Mn1 Rb6 Se4 (space group P6$_3$mc, hexagonal) / ML-r2SCAN+rVV10 / m$_e$* 0.34 m0
Ge1 Mg1 Na1 Ni1 O4 (space group I$\bar{4}$m2, tetragonal) / ML-r2SCAN+U / bulk modulus B 117 GPa
HfSi2N4 (space group Pnma), (001) surface / an ML model of the study of adsorption in HSE06+D4 (starting from r2SCAN+rVV10's structures) / adsorption energy ΔE_O calculated with HSE06+D4 1.14 eV
LaC2 on ZnS(110) / ML-r2SCAN / interfacial energy σ -1.09 J/m2
Ag1 In1 Mg1 S3 (001) (space group I$\bar{4}$2d, tetragonal) / ML-r2SCAN+rVV10 / E$_{surf}$ 0.73 J/m2
Fe3 Ga7 N10 (11$\bar{2}$0) (space group R3m, rhombohedral) / ML-r2SCAN / valence band maximum below the vacuum level 4.97 eV
As1 Te5 Zr4 (space group R$\bar{3}$m, rhombohedral), neutral Te vacancy, Te-rich conditions / ML-r2SCAN / ΔE$_f$ 2.84 eV
Na2 Te3 Ti1 (10$\bar{1}$) (space group C2/m, monoclinic) / ML-r2SCAN / valence band maximum below the vacuum level 4.90 eV
Cu2 Gd2 O10 Sm2 Ti1 (010) (space group P2$_1$, monoclinic) / ML-r2SCAN+U (remark: 4f levels left out) / valence band maximum below the vacuum level 6.00 eV
Zr4Bi3 (space group I-43d) / ML-r2SCAN+rVV10 / bulk modulus B 102 GPa
strontium fluoride (110)/gallium phosphide (100) junction / ML-r2SCAN+rVV10 (remark: this method failed a lab check) / work per unit area to separate the interface into two free surfaces 0.67 J/m2
Al8 La3 Pt3 (space group C2/m, monoclinic) / ML-r2SCAN / estimated energy band gap 0.00 eV